Output of a DFT surrogate (not simulated directly):

[ML-r2SCAN meta-GGA] YZnPO (space group P4/nmm) (remark: without LO-TO splitting): top optical phonon = 516 cm⁻¹
[ML-r2SCAN+rVV10] Al3Sc (111)–B-type pentoxide-structured Ta2O5 (100) interface (remark: this method failed a lab check): work of separation = 1.19 J/m²
[ML-r2SCAN+U] UCs3F6 (space group P-1, #2): energy of formation = -3.36 eV per atom
[ML-r2SCAN meta-GGA] TiLi2O3(1 3 -3) slab (space group C2/c, #15): ionization potential = 6.23 eV